Estimated by a model fitted to DFT

{"compound": "MgB2(0001) [P6/mmm] covered by Zr5Si3(0001) [P63/mcm]", "method": "estimated r²SCAN+rVV10", "ideal work of separation (W_sep) [J/m²]": 5}